Surrogate-model predictions

- MoB(110) (α-MoB structure) covered by Mg(0001): ML-predicted r²SCAN+rVV10 (remark: this method has passed no lab check, and failed one on pairs that react) work of separation 2.52 J/m²
- bcc Cr(110) on a ferroelectric orthorhombic HfO2(100) substrate: ML-predicted r²SCAN+rVV10 (remark: this method failed a lab check: work of separation) work of separation 2.08 J/m²
- TiSi2(010) (Fddd) on a hexagonal Mg(0001) substrate: ML-predicted r²SCAN+rVV10 work of separation 1.7 J/m²
- face-centered cubic Ag(111) on an α-Al(100) substrate: ML-predicted r²SCAN+rVV10 work of separation 2.04 J/m²